Machine-learning estimates, not calculations

Compound  System  Functional  Stabilization energy of the pair in Br_O(+1) + N_i(-1) → Br_O–N_i(0) [eV]
wurtzite ZnO  complex of substitutional Br on the O sublattice and a N_i interstitial  ML-HSE06  0.51